Surrogate-model predictions

[ML-HSE06] SiGe, Co atom at an interstitial site [+3], ordered zinc-blende: migration barrier = 1.03 eV
[surrogate r2SCAN] TaC (Fm-3m), S on the C site paired with a C vacancy, rock-salt: energy barrier for diffusion (excluding formation) = 3.84 eV
[ML-estimated r2SCAN] BeO (P63mc), W migration by the interstitial mechanism, wurtzite, charge 0: rate-limiting migration barrier = 1.79 eV
[estimated r2SCAN] Si3N4 (P63/m), Se_N–V_N complex carrying total charge 0, β-phase: hopping barrier for long-range diffusion = 5.13 eV
[surrogate r2SCAN] CoSi2, Co-site Sc with an adjacent Co vacancy, fluorite-type: migration barrier = 2.6 eV
[surrogate HSE06] bixbyite Y2O3, mobile interstitial Na in the +1 charge state: hopping barrier for long-range diffusion = 1.3 eV
[ML-estimated r2SCAN] YOF (R-3m), S_int carrying total charge -2, rhombohedral: long-range migration barrier = 1.6 eV
[ML-HSE06] GaP (F-43m), Si migration by the interstitial mechanism, zinc-blende, charge 0: activation energy for migration = 0.82 eV